Estimates, from a fitted model

Columns: ML-estimated melting point [K]; ML-estimated mean atomic volume [Å³]
Ag₅Te₃ = 1059, 23.8
WNi₂ = 1883, 12.31
TmNi2Sn [Fm-3m] = 1622, 16.33
Na3Sb5Zn6 = 889, 24.4
NaNiO = 1223, 13.77
Li₉BiTe₆ = 1033, 24.3
Cs₂Sn(AsSe₃)₂ = 774, 32.1
NaH₄F₅ = 314, 10.64